{"formula": "Cd8Be8Si16As31P", "sg": "P1, No. 1", "case": "point defect v_{Be}, at the chemical potential limit most favorable to the defect", "xc": "ML-r²SCAN+rVV10 with HSE06 band edges", "remark": "further charges may be stable", "defect formation energy with EF halfway between the VBM and CBM [eV]": 0.74}
{"formula": "Ba6Ca3Ti2Pb4O21", "sg": "I4/mmm", "case": "N on O's site", "xc": "an ML model of the study of a defect (r²SCAN, against HSE06's band edges)", "remark": "further charges may be stable", "E_form (mid-gap Fermi level, growth conditions favoring the defect) [eV]": 4.24}
{"formula": "Fe3Ge2O8", "sg": "Pnnm", "case": "Pd on Fe's site", "xc": "an ML model of the study of a defect (r²SCAN, against HSE06's band edges, with one trapped carrier's self-interaction removed)", "remark": "further charges may be stable", "E_form (mid-gap Fermi level, growth conditions favoring the defect) [eV]": 1.02}
{"formula": "ordered Cd0.875Zn0.125Te", "sg": "F-43m, No. 216", "case": "point defect H_{i}, at the chemical potential limit most favorable to the defect", "xc": "ML-r²SCAN+rVV10 with HSE06 band edges", "remark": "further charges may be stable", "defect formation energy with EF halfway between the VBM and CBM [eV]": 1.91}